- C₁₅H₁₂Cl₂N₂O₃ (#9): ML-r2SCAN+rVV10 shear modulus 5 GPa
- Zr3Se4 (C2/m): ML-r2SCAN shear modulus 43 GPa